These calculated values have been blurred a little, so none is exact.

Evaluating the complex binding energy for neutral pair from neutral constituents (> 0 is attractive) for Al on In's site next to Mo on In's site in bixbyite In2O3 (Ia-3) with approximate hybrid DFT (HSE06) gives -0.12 eV.
In the approximate hybrid DFT (HSE06) description of a Cl substitutional on C adjacent to antisite C on the Si sublattice (ClC–CSi) in 4H-CSi (remark: C_Si–Cl_C can rearrange into a lower defect), the complex binding energy for neutral pair from neutral constituents (> 0 is attractive) is 2.29 eV.
What does approximate hybrid DFT (HSE06) give for the complex binding energy for neutral pair from neutral constituents (> 0 is attractive) of interstitial H next to interstitial N in monoclinic HfO2 (P21/c) (remark: H_i–N_i can rearrange into a lower defect; N_i can rearrange into a lower defect)? 4.03 eV.
Density functional theory with approximate hybrid DFT (HSE06) puts the complex binding energy for neutral pair from neutral constituents (> 0 is attractive) for an Y substitutional on Hf adjacent to a C substitutional on O (YHf–CO) in ferroelectric orthorhombic HfO2 at 3.35 eV.
Evaluating the complex binding energy for neutral pair from neutral constituents (> 0 is attractive) for a Mg substitutional on Hf adjacent to an Al substitutional on Hf (MgHf–AlHf) in ordered Hf0.5Zr0.5O2 (Pc, ordered alloy) (remark: the host may rearrange around Al_Hf–Mg_Hf(0); the host may rearrange around Mg_Hf(0)) with approximate hybrid DFT (HSE06) gives about 1.17 eV.
For Ca on Ga's site next to F on O's site in beta-Ga2O3 (C2/m), the approximate hybrid DFT (HSE06) complex binding energy for neutral pair from neutral constituents (> 0 is attractive) is 4.9 eV.
When Al on Ti's site next to La on Sr's site in tetragonal SrTiO3 (I4/mcm) (remark: sensitive to the host's soft mode; the perfect host can distort, which the reference lacks) is treated with approximate hybrid DFT (HSE06), the complex binding energy for neutral pair from neutral constituents (> 0 is attractive) is 2.42 eV.
The complex binding energy for neutral pair from neutral constituents (> 0 is attractive) obtained with approximate hybrid DFT (HSE06) for a F interstitial adjacent to a substitutional B dopant (F_i–B_Si) in diamond cubic Si (Fd-3m) is about 1.60 eV.
